Approximate values: calculated results with some random noise added.

The approximate r²SCAN+rVV10 with HSE06 band edges value of the VBM of AlAs relative to CeO2 for F-43m AlAs(110) on Fm-3m CeO2(110) is 2.11 eV.
For a hexagonal MoS2(0001)/triclinic Nb2Se9(010) heterostructure, the approximate r²SCAN+rVV10 with HSE06 band edges VBM of MoS2 relative to Nb2Se9 is about -0.4 eV.
The approximate r²SCAN+rVV10 with HSE06 band edges prediction for the VBM of InGaAs2 relative to AgGaS2 of P-4m2 InGaAs2(001) [zincblende (100)] on I-42d AgGaS2(101) is about 0.7 eV.
Using approximate r²SCAN+rVV10 with HSE06 band edges, we find that the VBM of BN relative to Mg4Nb2O9 for a hexagonal BN(0001)/corundum-type Mg4Nb2O9(0001) heterostructure is about -1.20 eV.
Note that the approximate r²SCAN+rVV10 with HSE06 band edges VBM of SrMg2Bi2 relative to Li3PO4 for P-3m1 SrMg2Bi2(10-11) on Pnma Li3PO4(100) is about 4.83 eV.
Going by approximate r²SCAN+rVV10 with HSE06 band edges, the VBM of Rb2Se relative to Bi2S3 for a cubic Rb2Se(110)/orthorhombic Bi2S3(100) heterostructure should be about 0.7 eV.
The value we adopt for the approximate r²SCAN+rVV10 with HSE06 band edges VBM of GaP relative to ZnS of a cubic GaP(110)/cubic ZnS(110) heterostructure is about 1.2 eV.
The approximate r²SCAN+rVV10 with HSE06 band edges data give the VBM of As2S3 relative to Cu2ZnSiTe4 for P21/c As2S3(010) on I-42m Cu2ZnSiTe4(110) as about -1.05 eV.
At the approximate r²SCAN+rVV10 with HSE06 band edges level, the VBM of Lu2SiO5 relative to CaBr2 for C2/c Lu2SiO5(20-1) on Pnnm CaBr2(010) is -1.2 eV.
For the VBM of PbS relative to InVO4 for a cubic PbS(110)/CrVO4-type InVO4(001) heterostructure, the approximate r²SCAN+rVV10 with HSE06 band edges value is about 3.36 eV.
System: a tetragonal CuAlSe2(103)/orthorhombic CdP2(100) heterostructure; functional: approximate r²SCAN+rVV10 with HSE06 band edges; VBM of CuAlSe2 relative to CdP2: -0.29 eV.
